Estimates for ideal, clean interfaces

{"formula": "film of Pmmn Ag3Sn(001) on Fm-3m VN(100)", "xc": "ML-predicted r2SCAN+rVV10", "work of separation [J/m²]": 1.1}